These calculated values have been blurred a little, so none is exact.

For a system consisting of Fd-3m LiGa(111) on R-3m RbLuO2(10-14) (remark: this method failed a lab check: a barrier's change between two metals on one substrate), the approximate r²SCAN+rVV10 with HSE06 band edges electron Schottky barrier is about 1.99 eV.
As for interstitial C next to interstitial F in 4H-SiC (P63mc) (remark: the host may rearrange around C_i–F_i(+1)), the metastable (+1/+2) level relative to the valence band maximum with approximate r²SCAN comes out at about -0.12 eV.
The approximate HSE result for the (0/+1) level relative to the valence band maximum of Ga on Zn's site next to N on O's site in InGaZnO4 (P2/m, an ordered alloy) is about 1.07 eV.
For the largely disordered Hf₃Pt–ZrO₂ interface, with 2 O/nm² at the interface (remark: a learned potential made the glass), the unrelaxed W_sep at the approximate r²SCAN level of theory is 5.16 J/m^2.
Applied to a Σ = 9 (114) CSL boundary in molybdenum with the atom at the expanded site replaced by sulfur, approximate r²SCAN (VASP, on a learned potential's structure, coarse mesh) gives the segregation energy per defect as -1.87 eV.
The short answer is that the approximate r²SCAN ΔEm for 3D migration for tungsten diffusing interstitially in zinc-blende boron arsenide (q = 0) (remark: In r2SCAN the search met a form with two or more host atoms on other elements' sites, 2.8 eV under the path's top) is about 3.7 eV.
Going by approximate r²SCAN+rVV10 with HSE06 band edges, the VBO (WSTe − ZrSeS) for 1L-ZrSeS/1L-WSTe (remark: unreliable, as it has next to no gap; this method failed a lab check: barrier for holes) should be about 1.4 eV.
Approximate r²SCAN predicts the segregation energy from bulk Ge for Se in place of Ge or Si at the interface of Si0.5Ge0.5 on Ge(001) (0.78×10¹⁴ per cm²) (remark: the alloy is an ordered stand-in) to be about -0.1 eV.
Note on MgBr2 on MoSi2N4 (remark: this method failed a lab check: barrier for holes): VBO (MoSi₂N₄ − MgBr₂) with approximate r²SCAN+rVV10 with HSE06 band edges is 1.85 eV.
The entry for Ta in hcp Co at 800 K records the approximate r²SCAN strongest segregation energy as -0.52 eV.
In this work, the energy to move the dopant from the silicon interior to the Si₀.₇₅Ge₀.₂₅ interior for an interstitial sodium impurity at the film-substrate interface of Si₀.₇₅Ge₀.₂₅ on Si(001) (1.69×10¹⁴ per cm²) (remark: the alloy is an ordered stand-in) at the approximate HSE level is about -0.22 eV.
For a defect pair of a titanium substitutional on magnesium and an oxygen vacancy in MgO (magnesia) (Fm-3m), the (0/+1) level relative to the valence band maximum at the approximate r²SCAN level of theory is about 3.52 eV.
At the approximate r²SCAN level, the (-2/-1) level relative to the valence band maximum for a defect pair of a fluorine substitutional on oxygen and a scandium substitutional on hafnium in ordered Hf₀.₅Zr₀.₅O₂ (Pc, an ordered alloy) is 4.7 eV.
Using approximate r²SCAN, we find that the substitutional impurity energy on the phosphorus site in the bulk region of In₀.₅Al₀.₅P, referenced to the principal interface site for interfacial P-site O in the In₀.₅Al₀.₅P/In₀.₅Ga₀.₅P(001) heterostructure (1.55×10¹⁴ per cm²) is about -0.01 eV.
